Neither calculated nor measured, every value below is a machine-learned model's estimate of what the named method would find. Some random noise has been added.

For the interface segregation energy of the PdIn (CsCl type)/SiGe (001) heterointerface hosting Zn on the Si sublattice (remark: an idealized interface), ML-estimated r²SCAN yields -1.28 eV.
For an extra Mn atom between lattice sites at the junction of Pt2Ge (Fe2P type) and Si (001) (remark: an idealized interface), the segregation energy (negative when the best interface site is more stable than a site inside the semiconductor) at the ML-estimated r²SCAN level of theory is about -1.9 eV.
[ML-estimated HSE] The Eb for neutral pair from neutral constituents (positive means attraction) for Cd on Si's site next to interstitial Mn in diamond cubic Si (Fd-3m) is 1.87 eV.
Within ML-estimated r²SCAN+rVV10, the relaxed film-substrate work of separation for the Rh (111)/Ti-terminated Ti3SiC2 (0001) (312 MAX structure) interface after the addition of a sheet density of 1.4e15 Cl atoms per cm² (remark: this method has passed no lab check, and failed one on pairs that react) comes to 1.04 J/m^2.
The entry for the Nb (110)-on-LiTaO3 (10-10) (lithium niobate structure) interface carrying C at a dose of 3.6e14 cm^-2 (remark: not checked against measurements) records the ML-estimated r²SCAN relaxed work of adhesion as 1.4 J/m^2.
For diamond-cubic Ge (Fd-3m) containing one O atom in an interstitial position attached to the SV cluster, the ML-estimated HSE interstitial detachment energy (cost of moving the added interstitial far from the cluster, all species neutral) is 1.8 eV.
Next is TiO2-terminated SrTiO3 (001) (cubic perovskite structure) coated with NiAl (110), with 1.3e15 Cl atoms per square centimetre at the boundary (remark: not checked against measurements), where ML-estimated r²SCAN puts the relaxed work of separation (cost per unit area of detaching the film, with the impurity on the more favourable face) at about 0.24 J/m^2.
ML-estimated HSE predicts the total vacancy-dopant binding energy for the vacancy-dopant cluster GeZn2V in silicon-I (remark: all defects neutral) to be 4.3 eV.
The ML-estimated r²SCAN number for the work of adhesion (energy per area to part the interface into relaxed surfaces, leaving the impurity where the energy is lower) of Cu (001)/Ta3N5 (110) (pseudobrookite structure) with 0.71 ML of F between film and substrate (remark: not checked against measurements) is about 0.95 J/m^2.
According to ML-estimated HSE, the pairing energy for neutral defects (energy cost of separating the pair) for the (v(In)–Mo(i)) defect complex in CuAu-I ordered InGaAs2 (P-4m2, #115, an ordered alloy) equals 3.3 eV.
For the pair binding energy (neutral pair from neutral constituents, energy released on pairing) for Mg on Si's site next to interstitial Ni in diamond cubic Si (Fd-3m), the ML-estimated HSE value is about 1.6 eV.
